Compound, Symmetry, Case, Theory, Result
tetragonal PdNi9Ti2, P4/mmm, -, ML-r2SCAN, interband contribution to ε2 at 0.5 eV 62
tetragonal Zn2Y5As, I4/mcm, -, ML-r2SCAN, electronic density of states at the Fermi level N(EF) 0.631 per eV per atom
trigonal Re2B3, P-3m1, -, ML-r2SCAN, volume-normalized absorption cross section of a small nanosphere in water (700–1350 nm) 7.12 μm²/μm³
monoclinic Mg2AsO4Cl, P21/m, -, ML-r2SCAN+U, volumetric mass density 3.30 g/cm^3
orthorhombic Pd5Ni, Cmmm, -, ML-OFR2, highest magnetic moment on any atom 1.03 μB
orthorhombic Sn28HfTe3I40, Immm, -, ML-r2SCAN+rVV10, estimated direct band gap with SOC 0.84 eV
Ba2BeFe2, C2/m, -, ML-r2SCAN, C11 35 GPa
NSOF7, P1, -, ML-r2SCAN, Poisson's ratio 0.294
orthorhombic VLa2BaO5, Immm, "(1 1 0) facet, from the bulk band edges", ML-HSE06, E_vac − E_CBM 0.91 eV
tetragonal Tl5Ge2PbI2Cl9, P4/mmm, at 300 K, ML-r2SCAN+rVV10, heat capacity at constant volume (Cv) 1.31 MJ/(m³ K)
tetragonal ordered Al3SbTe2.25Se0.75, P4/mmm, -, ML-r2SCAN+rVV10, specific isochoric heat capacity cv at T = 298 K 0.295 J/(g K)
tetragonal Ga2Zn9Mn4TiY5, P4/mmm, -, ML-r2SCAN, average sound velocity 2.93 km s⁻¹